# Estimates from a network trained on simulations for known or invented materials (not calculations)

[ML-r2SCAN] Au₅Fe₂Zn₈ (Immm): interband ε_2 at 1.5 eV = 30.8